Estimates, from a fitted model

# ML-estimated band gap [eV]; ML-estimated thermal conductivity [W/(m K)]; ML-estimated highest optical phonon frequency [THz]; ML-estimated formation energy [eV/atom]; ML-estimated shear modulus [GPa]
BiI₀.₅₂Br₀.₄₈O 1.8 0.88 14.2 -1.09 21.6
fergusonite praseodymium orthoniobate 4.5 2.79 24.2 -3.40 51
SrSnS₂ 2.0 1.36 7.86 -1.45 23.0
K₂SrH₄ 4.7 2.95 30.8 -0.41 13.5
C₁₁H₄O₃S₁.₄N₀.₆ 2.0 3.35 99.6 -0.13 6.1
KYAg₂S₆ 2.0 0.88 12.2 -0.92 16.9
K2Ag1.8Rb0.2GeS4 2.8 0.52 12.4 -0.84 12.1
Na₅.₉₄Li₀.₀₆ZnSe₄ 2.9 1.64 8.13 -1.20 14.6
Pr(InO₂)₃ 3.1 4.65 19.0 -2.38 62
InAs₀.₉₉₃₄N₀.₀₀₆₆ 0.34 16.7 7.64 -0.28 28.8
Al₀.₂₃In₀.₀₂Ga₀.₇₅N₀.₉₅O₀.₀₅ 3.6 18.2 22.9 -0.96 109
KInI₄ 2.9 0.441 5.62 -0.96 4.85
Ca₇SiN₆ 2.3 2.83 26.8 -1.14 40.7
GdCl₂.₈Br₀.₂ 5.4 1.21 8.00 -2.59 15.5
Bi₉S₅.₆₄Se₀.₃₆O₇.₅ 1.4 0.92 15.1 -0.90 28.8
Cu₁.₈₆Zn₀.₁₄O 2.2 2.45 18.8 -0.62 18.3
Zn0.95Cu0.05O 3.1 16.8 17.3 -1.75 43.3
Eu₀.₉₂Sr₀.₀₈Cu₂SnSe₄ 1.6 1.02 7.17 -0.85 19.9
MoSe₈Cl₆ (P1̄) 1.6 0.95 12.3 -0.42 7.1
Zn₀.₈Cd₀.₂F₂ 7.2 3.03 15.4 -2.57 33.6
Ba₂MnMoS₆ 1.3 0.98 13.8 -1.48 22.4
EuLiAsSe₄ 1.3 0.97 9.70 -1.05 13.8
Hf₂AlO₄ 1.2 4.74 22.0 -3.25 102
KIn(IO₃)₄ 4.2 1.07 24.0 -0.73 16.3
Ag₇GeSe₅Br 1.0 0.246 7.71 -0.24 12.5
Bi₀.₂₅In₁.₇₅Se₃ 1.4 0.72 6.81 -0.56 15.4
NaYSO (P4/nmm) 4.6 4.66 13.4 -2.69 41.5
Mo2Mg0.08Se2.92S 1.7 19.1 13.0 -0.84 35.5
GaSiO 2.5 16.4 20.1 -1.38 43.2
AlGaO₆Te 4.4 17.3 25.3 -2.13 124
Ca₅Co₂BiClO₈ 2.3 1.78 20.7 -2.50 39.5
Al₃GaBr₃ 1.9 2.09 12.1 -0.77 14.5